Neural-network predictions for known or invented materials.

compound  space group  case  method  remark  result
Ca<sub>2</sub>CdB<sub>6</sub>O<sub>12</sub>(10-11) slab  R-3, no. 148  from the bulk band edges  ML-r2SCAN  -  valence band maximum below the vacuum level 7.43 eV
Sr<sub>2</sub>Ru<sub>3</sub>O<sub>8</sub>  C2/m, no. 12  -  ML-r2SCAN  -  shear modulus 38.9 GPa
Pd<sub>5</sub>Pt<sub>2</sub>Hg<sub>2</sub>  P-1, no. 2  -  ML-r2SCAN  -  shear modulus 41.2 GPa
melt-quenched amorphous Ge<sub>24</sub>Si<sub>6</sub>Se<sub>70</sub>  -  -  ML-r²SCAN with HSE06's shift  a learned potential made the glass; this method failed a lab check  estimated band gap energy by the Tauc method 1.69 eV
Eu3SnO  Pm-3m  (100) surface  ML-r2SCAN  -  electron work function 2.44 eV
orthorhombic BaTiO<sub>3</sub>(100) deposited on rhombohedral Cs<sub>2</sub>O(0001)  -  -  ML-r²SCAN+rVV10 with HSE06 band edges  -  valence band offset of BaTiO<sub>3</sub> with respect to Cs<sub>2</sub>O -2.97 eV
rubidium fluoride (RbF)  F-43m, no. 216  -  ML-r2SCAN  -  formation enthalpy -2.79 eV per atom
crystalline IrMoC<sub>2</sub> in contact with ZrO<sub>2</sub>, with 7 interfacial O atoms per nm²  -  -  ML-r2SCAN  a learned potential made the glass  unrelaxed work of separation 2.71 J m⁻²